Estimates from a network trained on simulations for real and hypothetical materials (not simulated directly).

When a-SiO$_2$/a-HfO$_2$ (oxide layer: 75% Sn + 25% Ba) is calculated with ML-r2SCAN (remark: a learned potential made the glass; this method failed a lab check; the HfO2 is largely crystalline), the threshold voltage shift ΔV$_{th}$ is -0.44 V. When a D88 Ti$_5$Si$_3$(10$\bar{1}$0) contact to orthorhombic AgCuS(010) is calculated with ML-r2SCAN+rVV10 with HSE06 band edges (remark: this method failed a lab check), the E$_c$ − E$_F$ at the interface is 0.4 eV. When amorphous Al70C15Si15 oxynitride with 19% N is calculated with ML-r2SCAN+rVV10 (remark: a learned potential made the glass), the modulus of elasticity is 149 GPa. When a-As-Ge-Te-In (34 at.% Ge, 20 at.% Te and 7 at.% In, balance As) is calculated with ML-r2SCAN+rVV10 (remark: a learned potential made the glass), the modulus of elasticity is 39 GPa. We ran ML-r2SCAN+rVV10 on the (010) surface plane of thallium zirconium oxide Tl$_2$ZrO$_5$ (space group Pnma) and found that its surface energy γ is 1.0 J m⁻². When the (001) surface plane of GaCa$_3$S$_4$Br (space group Pnma) (from the bulk band edges) is calculated with ML-HSE06, the IP is 6.4 eV. When Nb incorporated on the Sc sublattice ($\mathrm{Nb_{Sc}}$) in gallium scandium oxide Ga$_3$ScO$_6$ (space group P$\bar{1}$) (in the growth that favours it most) is calculated with ML-r2SCAN with HSE06 band edges (remark: further charges may be stable), the energy of defect formation with the Fermi level at the gap centre is -0.9 eV. We ran ML-r2SCAN, quasi-harmonic to first order on intermetallic LiTi$_3$In$_4$ (space group R$\bar{3}$m) and found that its mean linear thermal expansion coefficient at 300 K from r2SCAN is 15 ×10⁻⁶ K⁻¹.